1. amorphous Ga11Ge61As3Te25: ML-r2SCAN+D3 (remark: a learned potential made the glass) form. energy -0.05 eV atom⁻¹
2. amorphous Si11S89: ML-r2SCAN+D3 (remark: a learned potential made the glass) form. energy -0.17 eV atom⁻¹
3. amorphous Sb78Mg22 oxynitride with 38% N: ML-DFT-r2SCAN (remark: a learned potential made the glass) form. energy -1.28 eV atom⁻¹
4. amorphous Si11As51Se38: ML-r2SCAN+D3 (remark: a learned potential made the glass) form. energy -0.07 eV atom⁻¹
5. amorphous Si0.57Y0.37Al0.06O1.53N0.17: ML-DFT-r2SCAN (remark: a learned potential made the glass) form. energy -3.06 eV atom⁻¹
6. amorphous Sn8Ge38Se54: ML-r2SCAN+D3 (remark: a learned potential made the glass) form. energy -0.19 eV atom⁻¹
7. amorphous Sb85Al15 oxide: ML-DFT-r2SCAN (remark: a learned potential made the glass) form. energy -1.94 eV atom⁻¹
8. amorphous La0.59Si0.22Al0.19O1.171N0.293: ML-DFT-r2SCAN (remark: a learned potential made the glass) form. energy -3.00 eV atom⁻¹
9. amorphous S79Al14La7 oxynitride with 14% N: ML-DFT-r2SCAN (remark: a learned potential made the glass) form. energy -2.12 eV atom⁻¹
10. amorphous S87Y13 oxynitride with 34% N: ML-DFT-r2SCAN (remark: a learned potential made the glass) form. energy -1.70 eV atom⁻¹
11. amorphous Ge29Sb13Te46Se12: ML-r2SCAN+D3 (remark: a learned potential made the glass) form. energy 0.00 eV atom⁻¹
12. amorphous Si14Te65Se21: ML-r2SCAN+D3 (remark: a learned potential made the glass) form. energy -0.03 eV atom⁻¹
13. amorphous Si3As12Te8Se77: ML-r2SCAN+D3 (remark: a learned potential made the glass) form. energy 0.02 eV atom⁻¹
14. amorphous (Al2O3)0.3(SiO2)0.5(Y2O3)0.129(TiO2)0.071: ML-DFT-r2SCAN (remark: a learned potential made the glass) form. energy -3.18 eV atom⁻¹
15. amorphous Si28Sb27Se45: ML-r2SCAN+D3 (remark: a learned potential made the glass) form. energy -0.16 eV atom⁻¹
16. amorphous Ga50Ge12Si8Te30: ML-r2SCAN+D3 (remark: a learned potential made the glass) form. energy -0.19 eV atom⁻¹
17. amorphous Si13As18Te23Se46: ML-r2SCAN+D3 (remark: a learned potential made the glass) form. energy -0.11 eV atom⁻¹
18. amorphous Si12Sb8Se80: ML-r2SCAN+D3 (remark: a learned potential made the glass) form. energy -0.13 eV atom⁻¹
19. amorphous Si0.86Mg0.08Y0.06O1.087N0.535: ML-DFT-r2SCAN (remark: a learned potential made the glass) form. energy -2.26 eV atom⁻¹
20. amorphous As29Te60Se11: ML-r2SCAN+D3 (remark: a learned potential made the glass) form. energy 0.10 eV atom⁻¹
21. amorphous Ge42Si13Se45: ML-r2SCAN+D3 (remark: a learned potential made the glass) form. energy -0.11 eV atom⁻¹
22. amorphous Ge26Si12Te24Se38: ML-r2SCAN+D3 (remark: a learned potential made the glass) form. energy -0.14 eV atom⁻¹
23. amorphous Ga22Sb26Te52: ML-r2SCAN+D3 (remark: a learned potential made the glass) form. energy -0.14 eV atom⁻¹
24. amorphous Mg42Si42Ta16 oxide: ML-DFT-r2SCAN (remark: a learned potential made the glass) form. energy -2.94 eV atom⁻¹